# Neural-network predictions for materials that may not exist

| crystal | space group | case | theory | remark | result |
|---|---|---|---|---|---|
| tetragonal Ba₂MgZn₄Fe₃ | P-4m2 | - | ML-r²SCAN | - | heat of formation 0.1 eV per atom |
| Cd2TiSe4 | I-4 | - | ML-DD-RSH-CAM with spin-orbit coupling | - | predicted band gap E_g 2.4 eV |
| monoclinic NiPt₃B₂ | C2/m | - | ML-r²SCAN | - | predicted band gap E_g 0.0 eV |
| rhombohedral CaPt | R-3m | - | ML-r²SCAN, quasi-harmonic to first order | - | direction-averaged linear expansion coefficient α_L(300 K) computed with the r2SCAN functional 13 ppm/°C |
| Ca6Sb2AsP | P21/c | Rh on P's site | ML-HSE | further charges may be stable | E(-1/0) - E_VBM 0.9 eV |
| FeGaS | P21/c | - | ML-r²SCAN | - | ion-clamped dielectric constant 23 |
| LaCuO3 | C2/c | O migration by the interstitial mechanism, charge: -2, path: the easiest | ML-r²SCAN+U on a learned potential's paths | - | diffusion energy barrier 1.0 eV |
| film of LaIr₂ on AlN (000-1) | - | - | ML-r²SCAN with HSE06 band edges | this method failed a lab check | n-SBH 2.8 eV |
| BeTi gate electrode on a-HfO₂ | - | - | ML-r²SCAN | a learned potential made the glass; this method failed a lab check | effective workfunction Φ_eff 3.6 eV |
| orthorhombic NbNiRu | Pnma | - | ML-r²SCAN, quasi-harmonic to first order | - | direction-averaged linear expansion coefficient α_L(300 K) computed with the r2SCAN functional 8 ppm/°C |
| amorphous Sr41Al24Hf24Ga11 oxide | - | - | ML-r²SCAN with HSE06's shift | a learned potential made the glass; this method failed a lab check | predicted Tauc gap energy E_T 5.1 eV |
| C10H23NOZn | P-1 | - | ML-r²SCAN | - | static relative permittivity 3.6 |